Estimated by a model fitted to DFT

When MgTa2O6(100) on KHgF3(110) is calculated with estimated r2SCAN+rVV10, the work of separation is 1.3 J/m².
When NbAs(103) on Ca2Si(011) is calculated with estimated r2SCAN+rVV10 (remark: this method failed a lab check: work of separation), the work of separation is 1.7 J/m².
When Pm-3n Nb3Sn(111) on Fddd TiSi2(010) is calculated with estimated r2SCAN+rVV10, the work of separation is 3.7 J/m².
When Lu(10-11) on YVO4(100) is calculated with estimated r2SCAN+rVV10 (remark: this method failed a lab check: work of separation), the work of separation is 2.6 J/m².
We ran estimated r2SCAN+rVV10 on Fd-3m TiW(111) [bcc (111)] on P4/mbm V3B2(110) and found that its work of separation is 5.3 J/m².
When TaN(10-10) [P-62m] on PdSi(101) is calculated with estimated r2SCAN+rVV10, the work of separation is 3.1 J/m².
When CoGe(001) on SrHBr(001) is calculated with estimated r2SCAN+rVV10 (remark: this method failed a lab check: work of separation), the work of separation is 0.6 J/m².
When YB4(100) on PtSi(100) is calculated with estimated r2SCAN+rVV10, the work of separation is 3.3 J/m².
We ran estimated r2SCAN+rVV10 on LuPd(110) on ZnFe2O4(110) (remark: this method failed a lab check: work of separation) and found that its work of separation is 3 J/m².
When V(111) on LuIr2(100) is calculated with estimated r2SCAN+rVV10, the work of separation is 5.4 J/m².
When P-31m SrSb2O6(10-12) on F-43m BN(100) is calculated with estimated r2SCAN+rVV10, the work of separation is 3 J/m².
When AgMg(110) on Ca-terminated CaZrO3(010) is calculated with estimated r2SCAN+rVV10 (remark: this method failed a lab check: a work of adhesion's change between two substrates), the work of separation is 1 J/m².
When CoAl(110) on polar orthorhombic hafnia-type ZrO2(110) is calculated with estimated r2SCAN+rVV10 (remark: this method failed a lab check: a work of adhesion's change between two substrates), the work of separation is 1.8 J/m².
When B13C2(0001) on Ba3MgNb2O9(0001) is calculated with estimated r2SCAN+rVV10 (remark: this method failed a lab check: work of separation), the work of separation is 3.4 J/m².
We ran estimated r2SCAN+rVV10 on La(001) on KTaO3(110) (remark: this method failed a lab check: a work of adhesion's change between two substrates) and found that its work of separation is 1.7 J/m².
We ran estimated r2SCAN+rVV10 on P312 SrGeTeO6(0001) on R-3c Cr2O3(0001) and found that its work of separation is 1.1 J/m².